Approximate values from a learned model for known or invented materials (not first-principles results):

We ran ML-r2SCAN+rVV10 on Ti2TaMn6 intermetallic (No. 12) and found that its hydrostatic bulk modulus is 94 GPa.